Values estimated by a neural network for real and hypothetical materials (not first-principles results):

| Compound | Functional | Remark | Ec − EF at the interface [eV] |
|---|---|---|---|
| β-Ga2O3(001)–HfW2 interface | ML-r2SCAN with HSE06 band edges | this method failed a lab check | 0.0 |
| CdS(10-10)–LaPd3 interface | ML-r2SCAN with HSE06 band edges | this method failed a lab check | -0.1 |